Output of a DFT surrogate.

Mn6Mo2AsO18 [P42/mnm] was studied in ML-r2SCAN+U (remark: without LO-TO splitting), where its maximum zone-center phonon frequency (no LO-TO splitting) equals 811 cm-1.
Within ML-r²SCAN, LiLaNpAgO6 [P-4m2] (remark: without LO-TO splitting) is found to have a maximum zone-center phonon frequency (no LO-TO splitting) of 705 cm-1.
Zr8Pd3Ag [P4/mmm] was studied in ML-r²SCAN (remark: without LO-TO splitting), where its maximum zone-center phonon frequency (no LO-TO splitting) equals 237 cm-1.
Within ML-r²SCAN, Hf4NH5 [R3m] (remark: without LO-TO splitting) is found to have a maximum zone-center phonon frequency (no LO-TO splitting) of 1339 cm-1.
C18H13NO [C2/c] was studied in ML-r²SCAN (remark: without LO-TO splitting), where its maximum zone-center phonon frequency (no LO-TO splitting) equals 3226 cm-1.
Y2CaO4 [Cmce] was studied in ML-r²SCAN (remark: without LO-TO splitting), where its maximum zone-center phonon frequency (no LO-TO splitting) equals 639 cm-1.
Within ML-r2SCAN+rVV10, Tl2SiTe2Se [P21/c] (remark: without LO-TO splitting) is found to have a maximum zone-center phonon frequency (no LO-TO splitting) of 426 cm-1.
Within ML-r2SCAN+U, Li2MgMoO6 [I4/m] (remark: without LO-TO splitting) is found to have a maximum zone-center phonon frequency (no LO-TO splitting) of 909 cm-1.
BeIn3SnS2I4Br [Pm] was studied in ML-r2SCAN+rVV10 (remark: without LO-TO splitting), where its maximum zone-center phonon frequency (no LO-TO splitting) equals 621 cm-1.
CaSi2Ge2 [I4/mmm] was studied in ML-r²SCAN (remark: without LO-TO splitting), where its maximum zone-center phonon frequency (no LO-TO splitting) equals 365 cm-1.
Within ML-r²SCAN, Ti(SO4)(OH)2 [P21/c] (remark: without LO-TO splitting) is found to have a maximum zone-center phonon frequency (no LO-TO splitting) of 3634 cm-1.
PdFe2F6 [P42/mnm] was studied in ML-r2SCAN+U (remark: without LO-TO splitting), where its maximum zone-center phonon frequency (no LO-TO splitting) equals 501 cm-1.
TiGeO4 [F-43m] was studied in ML-r²SCAN (remark: without LO-TO splitting), where its maximum zone-center phonon frequency (no LO-TO splitting) equals 1014 cm-1.
HfTeO3·2H2O [P21/c] was studied in ML-r2SCAN+U (remark: without LO-TO splitting), where its maximum zone-center phonon frequency (no LO-TO splitting) equals 3632 cm-1.
Tl2WO4 [P-1] was studied in ML-r²SCAN (remark: without LO-TO splitting), where its maximum zone-center phonon frequency (no LO-TO splitting) equals 890 cm-1.
Ba3Ca3Ni4O8F4 [P1] was studied in ML-r²SCAN (remark: without LO-TO splitting), where its maximum zone-center phonon frequency (no LO-TO splitting) equals 637 cm-1.
K2Sr2NpO6 [C2/m] was studied in ML-r²SCAN (remark: without LO-TO splitting), where its maximum zone-center phonon frequency (no LO-TO splitting) equals 606 cm-1.
Ba2Pt3O8 [R-3m] was studied in ML-r²SCAN (remark: without LO-TO splitting), where its maximum zone-center phonon frequency (no LO-TO splitting) equals 604 cm-1.
Within ML-r2SCAN+U, Sr6NiFe2Se12 [C2/m] (remark: without LO-TO splitting) is found to have a maximum zone-center phonon frequency (no LO-TO splitting) of 295 cm-1.
Within ML-r²SCAN, CaMg2GeS4 [I4/mmm] (remark: without LO-TO splitting) is found to have a maximum zone-center phonon frequency (no LO-TO splitting) of 295 cm-1.
Within ML-r2SCAN+rVV10, Rb2SrHg3I10 [Cc] (remark: without LO-TO splitting) is found to have a maximum zone-center phonon frequency (no LO-TO splitting) of 174 cm-1.
Within ML-r²SCAN, SrB4Ti4O15 [P-3c1] (remark: without LO-TO splitting) is found to have a maximum zone-center phonon frequency (no LO-TO splitting) of 1283 cm-1.
Within ML-r²SCAN, Ca2MnF6 [P-1] (remark: without LO-TO splitting) is found to have a maximum zone-center phonon frequency (no LO-TO splitting) of 436 cm-1.
Within ML-r²SCAN, PbBi4Ge5O18 [Pm] (remark: without LO-TO splitting) is found to have a maximum zone-center phonon frequency (no LO-TO splitting) of 878 cm-1.
Within ML-r2SCAN+U, Sr2HfMoO6 [P21/c] (remark: without LO-TO splitting) is found to have a maximum zone-center phonon frequency (no LO-TO splitting) of 812 cm-1.
SrCaBN2F [Pnma] was studied in ML-r²SCAN (remark: without LO-TO splitting), where its maximum zone-center phonon frequency (no LO-TO splitting) equals 1762 cm-1.
Within ML-r²SCAN, Ba4Nb2O9 [P63/m] (remark: without LO-TO splitting) is found to have a maximum zone-center phonon frequency (no LO-TO splitting) of 792 cm-1.
Within ML-r2SCAN+rVV10, RaGa4O7 [Pnma] (remark: without LO-TO splitting) is found to have a maximum zone-center phonon frequency (no LO-TO splitting) of 845 cm-1.
CsLi2Cl3 [Pbcn] was studied in ML-r2SCAN+rVV10 (remark: without LO-TO splitting), where its maximum zone-center phonon frequency (no LO-TO splitting) equals 445 cm-1.
Within ML-r2SCAN+U, CaMnO2Br [C2/m] (remark: without LO-TO splitting) is found to have a maximum zone-center phonon frequency (no LO-TO splitting) of 611 cm-1.
Within ML-HSE06+D3, SbTeI [R3m] (remark: without LO-TO splitting) is found to have a maximum zone-center phonon frequency (no LO-TO splitting) of 181 cm-1.
Al2MoF9 [P-3m1] was studied in ML-r2SCAN+U (remark: without LO-TO splitting), where its maximum zone-center phonon frequency (no LO-TO splitting) equals 745 cm-1.